Machine-learning estimates for materials that may not exist.

Calculations on C16H22F4Ag2P2 (P-1, No. 2) with ML-r2SCAN+rVV10 yield an estimated min. direct gap (incl. SOC) of 3.56 eV.
Calculations on In2Ag3As3O12 (Cmmm, No. 65) with ML-r²SCAN yield an estimated min. direct gap (incl. SOC) of 0.68 eV.
With ML-r2SCAN+rVV10, we obtain for Tl2NaKBr8 (I-4, No. 82) an estimated min. direct gap (incl. SOC) of 1.93 eV.
With ML-r²SCAN, we obtain for PaLuCu2O6 (P21/c, No. 14) an estimated min. direct gap (incl. SOC) of 1.29 eV.
With ML-r²SCAN, we obtain for AlBa4AsS8 (Cmmm, No. 65) an estimated min. direct gap (incl. SOC) of 0.77 eV.
With ML-HSE06, we obtain for RbKTlSb (R3m) an estimated min. direct gap (incl. SOC) of 1.00 eV.
Calculations on SnRb8Sb4 (Fd-3m, No. 227) with ML-HSE06 yield an estimated min. direct gap (incl. SOC) of 0.71 eV.
Calculations on PbK2GeSe2S2 (C2, No. 5) with ML-r²SCAN yield an estimated min. direct gap (incl. SOC) of 1.86 eV.